Neural-network predictions.

Cs₂PoCl₆ (111) surface (space group Fm3̄m, #225), from the bulk band edges
functional: ML-r2SCAN+rVV10
ionization potential: 6.7 eV

bilayer ScS3
functional: ML-r2SCAN+rVV10
remark: this method failed a lab check
work of adhesion: 0.34 J/m^2

Li₂Y₃Sc₃Ge₈Rh₁₆ (102) surface (space group P1̄, #2)
functional: ML-r2SCAN
specific surface energy: 1.7 J/m^2

BaTi2O5 (space group Cmcm), (021) surface
functional: ML-r2SCAN
specific surface energy: 0.8 J/m^2

Al(111)–single-layer PdSe₂ interface
functional: ML-r2SCAN+rVV10 with HSE06 band edges
remark: this method failed a lab check
Schottky barrier to the conduction band: 0.9 eV

CsGaHP₃O₁₀ (space group Pca2₁, #29)
functional: ML-r2SCAN
static ε_r: 6.1

SrRu₂As₂ (space group I4/mmm, #139)
functional: ML-r2SCAN
resistivity ρ at 300 K: 29 μΩ cm

Ba(110)/LiTaO₃(101̄0) (lithium niobate structure) interface
functional: ML-r2SCAN+rVV10 with HSE06 band edges
Schottky barrier to the conduction band: 0.4 eV

La3Cu3Zn (space group Cmcm)
functional: ML-r2SCAN
plasma frequency: 2.7 eV

film of NbPd₃(112) on cubic LaAlO₃(110)
functional: ML-r2SCAN+rVV10 with HSE06 band edges
remark: this method failed a lab check
Schottky barrier to the conduction band: 0.9 eV

In₂O₃ (space group Ia3̄, #206), Ge_In
functional: ML-HSE06
remark: further charges may be stable
transition level ε(1+/0) measured from the VBM: 2.6 eV

TaAs₂ (space group Fddd, #70), arsenic vacancy hopping, path: the easiest
functional: ML-r2SCAN on a learned potential's paths
activation energy for migration: 0.8 eV

LaRuIn (space group Imm2, #44)
functional: ML-r2SCAN
B_0: 83 GPa

Ir(111)/AlF₃(101̄0) (rhombohedral trifluoride structure) interface
functional: ML-r2SCAN+rVV10 with HSE06 band edges
Schottky barrier to the conduction band: 3.1 eV

Cs2NbTe3 (space group Cmcm), (010) surface, from the bulk band edges
functional: ML-r2SCAN+rVV10
ionization potential: 3.0 eV

Rb5AgO2Te (space group P4/mmm)
functional: ML-r2SCAN+rVV10
effective mass of holes: 2.6 m_e

film of PtGe₂ on β-Ga₂O₃(010)
functional: ML-r2SCAN
interfacial energy σ: 1.4 J/m^2

C5H11NO2 (space group Pnma)
functional: ML-HSE06
high-frequency dielectric constant ε_∞: 2.3

I4/mmm Y2BiO2(001) on Fd-3m MgRh2O4(100)
functional: ML-r2SCAN+rVV10 with HSE06 band edges
remark: this method failed a lab check
Schottky barrier to the conduction band: 1.8 eV

β-Al0.75In0.25GaO3/β-AlGaO3 on β-Al0.75Ga1.25O3(010)
functional: an ML model of a dielectric-dependent hybrid with spin–orbit coupling
remark: this method failed a lab check
barrier height for holes going from the first layer to the second layer: 0.1 eV

LiYbCu2P2 (space group P-3m1), (0001) surface
functional: ML-r2SCAN
vacuum work function: 3.0 eV

Cu₉Au₅ (space group C2/m, #12), (Au_Cu + Cu_Au) defect complex, charge: 0
functional: ML-r2SCAN
energy cost of swapping two nearby atoms: 0.0 eV

Sr(111)/CeO₂(110) (fluorite structure) interface
functional: ML-r2SCAN+rVV10 with HSE06 band edges
Schottky barrier to the conduction band: 0.7 eV

GdRe₄Si₂ (space group P4₂/mnm, #136)
functional: ML-PBEsol with spin–orbit coupling
resistivity ρ at 300 K: 63 μΩ cm